Predictions of a model fitted to DFT.

Formula & Space group & Method & Electron effective mass [electron masses] \\
\hline
K2ThBr4Cl2 & C2/m & ML-r2SCAN+rVV10 & 8.5 \\
tetragonal NaTiAlO$_{4}$ & P4$_{1}$22, tetragonal & ML-r²SCAN & 4.2 \\
rhombohedral Sr$_{6}$Ca$_{2}$CuAgO$_{12}$ & R-3c, rhombohedral & ML-r²SCAN & 7.3 \\
monoclinic MgCdAuI$_{7}$ & Cm, monoclinic & ML-r2SCAN+rVV10 & 0.86 \\
orthorhombic FrAgPuS$_{3}$ & Cmcm, orthorhombic & ML-r2SCAN+rVV10 & 7.6 \\
monoclinic Sm$_{3}$ReO$_{8}$ & P2$_{1}$/c, monoclinic & ML-r²SCAN & 3.1 \\
monoclinic C$_{28}$H$_{28}$As$_{6}$ & Pm, monoclinic & ML-r2SCAN+rVV10 & 2.73 \\
Ba4IrO6 & R-3c & ML-r²SCAN & 5.5 \\